{"compound": "AlGaAs (68.75% Al)/Al0.5Ga0.5As0.8125Sb0.1875 heterostructure (substrate: GaAs(001))", "method": "ML-HSE06 with spin–orbit coupling", "remark": "this method failed a lab check", "valence band offset of Al0.6875Ga0.3125As with respect to Al0.5Ga0.5As0.8125Sb0.1875 [eV]": -0.46}
{"compound": "In0.75Ga0.25As0.4375P0.5625/Zn0.875Mg0.125Se on GaAs(110)", "method": "ML-HSE06 with spin–orbit coupling", "remark": "this method failed a lab check", "valence band offset of In0.75Ga0.25As0.4375P0.5625 with respect to Zn0.875Mg0.125Se [eV]": 1.01}
{"compound": "InGaAs (81.25% In)/AlSb heterostructure (substrate: In0.75Al0.25As(001))", "method": "ML-HSE06 with spin–orbit coupling", "remark": "this method failed a lab check", "valence band offset of In0.8125Ga0.1875As with respect to AlSb [eV]": -0.33}
{"compound": "AlN/InGaN (37.5% In) heterostructure (substrate: GaN(0001))", "method": "ML-HSE06 with spin–orbit coupling", "remark": "this method failed a lab check", "valence band offset of AlN with respect to In0.375Ga0.625N [eV]": -0.93}